Estimates, from a fitted model

For each compound: ML-estimated band gap [eV]; ML-estimated formation energy [eV/atom]
aluminum indium iodide Al0.8In0.2I3: 3.07, -0.79
FeSe3S4: 1.50, -0.13
lutetium ytterbium vanadium oxide Lu0.58Yb0.42VO4: 3.63, -3.16
terbium rubidium oxide TbRbO2: 5.03, -2.99
Zr4CdN6: 2.00, -1.49
Te0.59S0.41: 1.22, 0.01
Ca0.5Hg0.5O: 3.58, -1.95
Cs9Mg6C7.8Si0.2O24F5: 6.62, -2.39
Eu3Ag1.9Cs0.1Si2Se8: 2.15, -1.25
Na2FeH12S2O14: 3.73, -1.36
NaCo2BI2O3: 3.19, -1.48
strontium rubidium bromide SrRbBr3: 6.26, -2.32
LiAs3(BiO3)4: 3.14, -1.44
KCd4Ga5Te12: 1.58, -0.52
Cs1.8K0.2AgBiBr6: 2.15, -1.26
BiOBr0.95Cl0.05: 2.76, -1.20